| Crystal | Symmetry | Method | Lowest plasmon [eV] |
|---|---|---|---|
| SrYHf2Ga8 | Immm | ML-r²SCAN | 14.4 |
| La3Au2Al7 | R-3m | ML-r²SCAN | 13.2 |